These calculated values have been blurred a little, so none is exact

approximate r2SCAN predicts that Mo migration by the interstitial mechanism in AlAs (F-43m) (zinc-blende, charge 0) (remark: At the highest saddle the closed shell isn't the lowest electronic state; If the spin changes on the way, to 4 unpaired electrons, the barrier in r2SCAN could be as low as 2.25 eV; If the spin changes on the way, to 4 unpaired electrons, the barrier in HSE06 could be as low as 2.22 eV; If the spin changes on the way, to 2 unpaired electrons, the barrier in r2SCAN in the smaller cell could be as low as 2.72 eV) has a migration barrier (in all three dimensions) of 3.17 eV.
approximate r2SCAN gives diffusing Br interstitials in charge state +1 in SiC (F-43m) (3C) (remark: r2SCAN's barrier changed by -0.31 eV from the smaller supercell to the larger, so it may not be converged in the cell's size; In r2SCAN a form with the displaced host atom further from the guest, or the host further rearranged, lies up to 0.4 eV below the lowest compact form) a hopping barrier for long-range diffusion (in all three dimensions) of 1.9 eV.
approximate HSE06 gives Mn atom at an interstitial site, q = +2 in ZnS (zinc-blende, unpaired electrons: 5) a migration energy (in all three dimensions) of 1.18 eV.
approximate r2SCAN predicts that Ge migration by the interstitial mechanism in ZrO2 (P21/c) (monoclinic, charge 0) has a hopping barrier for long-range diffusion (within the (1 0 0) plane) of 3.06 eV.
approximate r2SCAN gives S on O moving with a neighbouring V_O carrying total charge 0 in Y3Al5O12 (Ia-3d) (garnet) (remark: At the highest saddle the closed shell isn't the lowest electronic state) a hopping barrier for long-range diffusion (along [1 -1 -1]) of 3.62 eV.
approximate r2SCAN gives Ti(i) [+2] in ZrSiO4 (I41/amd) (zircon-type, unpaired electrons: 2) a long-range migration barrier (along [0 0 1]) of 0.31 eV.
approximate HSE06 predicts that mobile interstitial Ca in the +2 charge state in θ-Al2O3 has a migration barrier (along [0 1 0]) of 0.72 eV.
approximate r2SCAN gives La(i) in the +3 charge state in rhombohedral LiTaO3 a migration enthalpy (within the (0 0 1) plane) of 5.12 eV.